Estimated by a model fitted to DFT

| compound | symmetry | case | theory | result |
|---|---|---|---|---|
| m-hafnium(IV) oxide | - | (Fe_Hf + Si_Hf) complex | estimated HSE | complex binding energy (positive means attraction) for neutral defects 0.38 eV |
| wurtzite aluminium nitride | P63mc | (Be_Al + Sn_Al) complex | surrogate HSE | complex binding energy (positive means attraction) for (Be_Al–Sn_Al) (q = +1) formed from Be_Al (q = 0) + Sn_Al (q = +1) 0.14 eV |